SnSe monolayer/Re(0001) | ML-r2SCAN+rVV10 with HSE06 band edges (remark: this method failed a lab check) | barrier height ΦBn: 0.73 eV
PtSe2 monolayer/Td-MoTe2 | ML-r2SCAN+rVV10 with HSE06 band edges (remark: this method failed a lab check) | barrier height ΦBn: 0.81 eV
TiS3 monolayer/ZrTe2 | ML-r2SCAN+rVV10 with HSE06 band edges (remark: this method failed a lab check) | barrier height ΦBn: 0.42 eV
SnS2 monolayer/Zn(10-10) | ML-r2SCAN+rVV10 with HSE06 band edges (remark: this method failed a lab check) | barrier height ΦBn: 0.18 eV
WS2 monolayer/Cu(110) | ML-r2SCAN+rVV10 with HSE06 band edges (remark: this method failed a lab check) | barrier height ΦBn: 0.56 eV
α-In2Se3 monolayer (octahedral In down)/As(01-12) | ML-r2SCAN+rVV10 with HSE06 band edges (remark: this method failed a lab check) | barrier height ΦBn: -0.33 eV
SnSe monolayer/Os(10-10) | ML-r2SCAN+rVV10 with HSE06 band edges (remark: this method failed a lab check) | barrier height ΦBn: 0.55 eV
HfS2 monolayer/Ir(110) | ML-r2SCAN+rVV10 with HSE06 band edges (remark: this method failed a lab check) | barrier height ΦBn: 0.60 eV